Machine-learning estimates, not calculations

Q: What does ML-estimated r²SCAN give for interstitial Ge (Geᵢ) diffusion in Si in Fd-3m (diamond-cubic, +1 charge state)?
A: The migration barrier is 0.68 eV.

Task: estimate the ML-estimated r²SCAN result for vacancy-assisted diffusion of substitutional Hf on Si sites in SiC in F-43m (3C, -1 charge state).
Answer: migration barrier 4.09 eV

Task: estimate the surrogate r²SCAN result for Cu migration by the interstitial mechanism in HfO2 in P21/c (monoclinic, charge 0).
Answer: migration barrier 1.91 eV

Q: What does estimated r²SCAN give for interstitial Al (Alᵢ) diffusion in ZrO₂ in P2₁/c (monoclinic, +3 charge state)?
A: The migration barrier is 2.25 eV.